# Predictions of a model fitted to DFT for possibly hypothetical materials (not calculations)

Compound & Space group & Case & Theory & Remark & Result \\
\hline
B2 HoMg(110) contact on cubic magnesium sulfide (100) & - & - & ML-r²SCAN+rVV10 with HSE06 band edges & this method failed a lab check; 4f levels left out & p-type barrier height 3.38 eV \\
Mg$_4$PdAgCu$_2$ & R-3m & - & ML-r2SCAN & - & product of resistivity and mean free path 9.3 ×10⁻¹⁶ Ω m² \\
orthorhombic silicon disulfide (100)/titanium dioxide (101) (P4$_2$/mnm) stack, coincidence cell 2 & - & - & ML-r²SCAN+rVV10 & - & interfacial dipole -0.29 eV \\
NaLiCd$_2$As$_2$O$_8$ & P-42c & - & ML-r²SCAN+rVV10 shifted to the HSE06 gap & - & direct absorption onset at α = 1 μm⁻¹ 4.80 eV \\
Rb3HfMo2(STe4)6 & P3 & - & ML-r²SCAN+U & - & density 5.06 g cm⁻³ \\
Pr$_2$CoC$_4$(010) slab & Ibam & - & ML-r2SCAN & - & mean in-plane tensile surface stress 1.35 N/m \\
Zn$_{33}$Ni$_6$Ag$_5$Rh$_4$ & C2 & - & ML-r2SCAN & - & absorptive part of the interband relative permittivity at 1.25 eV 31.1 \\
LuY$_7$O$_{12}$ & I2$_1$2$_1$2$_1$ & neutral O vacancy (V$_\text{O}$), O-rich limit & ML-r2SCAN & - & change in net magnetic moment 0.00 Bohr magnetons \\
KCuS$_6$ & P-1 & - & ML-r²SCAN+rVV10 & - & m$_h$* (DOS) 3.63 mₑ \\
Mg$_2$Al$_2$Cr$_5$Au$_5$ & P-4m2 & - & ML-r2SCAN & - & shear sound velocity 2.20 km s⁻¹ \\
P63/mmc Ru(10-10) on I-42d CuInS2(101) & - & - & ML-r²SCAN+rVV10 & - & smallest cross-interface atomic separation 2.27 Å \\
Ca$_2$NiPoGa$_4$ & Amm2 & - & ML-r2SCAN & - & atomisation energy per atom including spin-orbit effects 3.16 eV/atom \\
Sc2Rh6C & Fm-3m & - & ML-r2SCAN & - & daylight transmittance of a 10 nm film 18.1 % \\
TaFe$_6$Ge$_6$ & P6/mmm & - & ML-r2SCAN & - & phonon cutoff frequency 326 cm⁻¹ \\
AcHf$_2$Ti & P6$_3$/mcm & - & ML-r2SCAN & - & absorptive part of the interband relative permittivity at 1.25 eV 36.7 \\
Cs4Al2H3Au & C2/c & - & ML-r²SCAN+rVV10 shifted to the HSE06 gap & - & direct absorption onset at α = 10 μm⁻¹ 2.07 eV \\
Mg2Si2AsP3 & C2 & Li on Mg's site, in the growth that favours it most & ML-r²SCAN with HSE06 band edges & further charges may be stable & formation energy (charge 0, Fermi level at VBM) 1.52 eV \\
VNi$_4$P$_{16}$ & C2/c & - & ML-r2SCAN & - & electronic DOS g(E$_F$) 0.282 per eV per atom \\
Sr$_2$CaGe$_3$ & Fmmm & - & ML-r2SCAN & - & absorptive part of the interband relative permittivity at 0.75 eV 14.1 \\
La$_2$RhP & Amm2 & - & ML-r2SCAN & - & ε$_2$ at 633 nm 18.2 \\
Sc$_3$IrAl$_3$Si$_2$ & P-62m & - & ML-r2SCAN & - & Poisson ratio (ν) 0.202 \\
In$_2$Te$_2$Cl & R3 & - & ML-r²SCAN+rVV10 and r²SCAN & - & maximum thickness-shear-mode (TSM) coupling coefficient k² 4.4 % \\
Zr8Sb4P3C & I-43m & - & ML-r2SCAN & - & ε$_2$ at 633 nm 19.4 \\
AlGaP2 & I-42d & at 300 K & ML-r²SCAN+rVV10 & - & percentage contribution of four-phonon processes to the scattering of heat-carrying phonons 6.0 \\
fresnoite-type Rb$_2$V$_3$O$_8$ & - & - & ML-r²SCAN+U & - & Debye temperature θ$_D$ 319 K \\
Gd2H3SeO4 & P21/c & - & ML-r²SCAN+rVV10 and r²SCAN & - & hole polaron stabilization energy 204 meV \\
Tl$_4$Te$_2$S & Cmcm & - & ML-r²SCAN+rVV10 & - & absorptive part of the interband relative permittivity at 3 eV 11.3 \\
MnRhS4 & P2/m & - & ML-r²SCAN+rVV10 & - & Poisson ratio (ν) 0.268 \\
Zr2SbY4 & I41/a & - & ML-r2SCAN & - & ρλ product along the best axis 26.2 ×10⁻¹⁶ Ω m² \\
BiSb$_3$S$_6$ & P2$_1$/m & - & ML-r²SCAN and r²SCAN+rVV10 & - & clamped-ion polarisability 46.8 Å³ per formula unit \\
Ga$_5$Sb$_4$As$_4$ & Imm2 & - & ML-r2SCAN & - & single-crystal elastic constant C12 30 GPa \\
Sr$_2$La$_4$Al$_3$Si$_4$Te & P4mm & - & ML-r2SCAN & - & cohesive energy 4.46 eV/atom \\